ML-r²SCAN shifted to the HSE06 gap with spin–orbit coupling predicts that ordered Cd0.75Zn0.25Te (P-43m) has a RI at 589 nm of 3.1. ML-r²SCAN shifted to the HSE06 gap gives Rh2MgO4 (I41/a) a RI at 589 nm of 2.6. ML-r²SCAN+U shifted to the HSE06 gap gives CaFeCr2F8 (P-1) a RI at 589 nm of 1.5. ML-r²SCAN shifted to the HSE06 gap gives BaCaSnO4 (Cmcm) a RI at 589 nm of 1.9. ML-r²SCAN+rVV10 shifted to the HSE06 gap predicts that Bi2Ge2S5 (P-3m1) has a RI at 589 nm of 5.4. ML-r²SCAN shifted to the HSE06 gap predicts that Rb3OF (P21/c) has a RI at 589 nm of 1.7. ML-r²SCAN+rVV10 shifted to the HSE06 gap predicts that NbSeF9 (R3) has a RI at 589 nm of 1.6. ML-r²SCAN+rVV10 shifted to the HSE06 gap predicts that Cu3TaTe2S2 (Cmm2) has a RI at 589 nm of 3.1. ML-r²SCAN+rVV10 shifted to the HSE06 gap predicts that Na3USn2Te6 (C2/m) has a RI at 589 nm of 3.0. ML-r²SCAN shifted to the HSE06 gap predicts that CaZn2F6 (C2/m) has a RI at 589 nm of 1.5. ML-r²SCAN+rVV10 shifted to the HSE06 gap gives Ge6H3Ag2ClO4S (P21/c) a RI at 589 nm of 2.4. ML-r²SCAN+rVV10 shifted to the HSE06 gap predicts that H20Ir5C16Br15O8 (C2/m) has a RI at 589 nm of 2.1. ML-r²SCAN shifted to the HSE06 gap gives Cs2SO4 (Pnma) a RI at 589 nm of 1.6. ML-r²SCAN shifted to the HSE06 gap predicts that CoAl2S4 (I-42m) has a RI at 589 nm of 2.2. ML-r²SCAN shifted to the HSE06 gap predicts that Li2MnN2 (Cm) has a RI at 589 nm of 3.3. ML-r²SCAN+rVV10 shifted to the HSE06 gap gives RbBiSnTe3 (Cm) a RI at 589 nm of 4.6. ML-r²SCAN+rVV10 shifted to the HSE06 gap gives Ca2GeTe3 (Immm) a RI at 589 nm of 4.1. ML-r²SCAN+rVV10 shifted to the HSE06 gap predicts that C6H18N8O6S2 (P-1) has a RI at 589 nm of 1.8. ML-r²SCAN shifted to the HSE06 gap with spin–orbit coupling predicts that Li2SrHgCl6 (R3) has a RI at 589 nm of 1.8. ML-r²SCAN shifted to the HSE06 gap gives C5H4 (I-42m) a RI at 589 nm of 1.9. ML-r²SCAN shifted to the HSE06 gap predicts that yttrium sulfide (C2/c) has a RI at 589 nm of 2.6. ML-r²SCAN+rVV10 shifted to the HSE06 gap gives Pb6LaO7F (C2/m) a RI at 589 nm of 2.4. ML-r²SCAN shifted to the HSE06 gap with spin–orbit coupling predicts that Rb2Na3Br5 (Pm) has a RI at 589 nm of 1.7. ML-r²SCAN shifted to the HSE06 gap gives Pb3HfF10 (Cmcm) a RI at 589 nm of 1.8. ML-r²SCAN+rVV10 shifted to the HSE06 gap predicts that K6CaTe4 (P63mc) has a RI at 589 nm of 2.1. ML-r²SCAN+U shifted to the HSE06 gap gives NaMo2O2(SO4)(S2O7) (P-1) a RI at 589 nm of 1.8. ML-r²SCAN+rVV10 shifted to the HSE06 gap predicts that C9H10CuN6O (P-1) has a RI at 589 nm of 1.8. ML-r²SCAN shifted to the HSE06 gap predicts that KYNb2O7 (Imma) has a RI at 589 nm of 2.1. ML-r²SCAN+U shifted to the HSE06 gap predicts that erbium chromite (Pnma) has a RI at 589 nm of 2.1. ML-r²SCAN shifted to the HSE06 gap predicts that Sr2ZnHfS5 (Cmc21) has a RI at 589 nm of 2.6. ML-r²SCAN+rVV10 shifted to the HSE06 gap gives Ca3PbSe4 (I4/mmm) a RI at 589 nm of 3.1. ML-r²SCAN shifted to the HSE06 gap predicts that hafnium tetrafluoride (P-1) has a RI at 589 nm of 1.6.